Machine-learning estimates, not calculations

surrogate HSE06 gives magnesium at a zinc site next to a sulfur vacancy in zinc-blende ZnS a binding energy (positive if they attract) (between neutral defects) of 0.3 eV.
ML-estimated HSE06 predicts that a single Sn atom replacing Ge and a single O atom replacing Ge side by side in diamond-cubic Ge (Fd-3m) has a pair binding energy (O_Ge(-2) + Sn_Ge(0) → O_Ge–Sn_Ge(-2)) of 0.59 eV.
ML-estimated r2SCAN predicts that Hf_C with a neighbouring V_C in TaC (Fm-3m) (rock-salt) has an activation energy for migration of 6.01 eV.
surrogate HSE06 gives Se replacing an O atom paired with a vacant In site in bixbyite In2O3 (Ia-3) a binding energy of the neutral pair of 3.26 eV.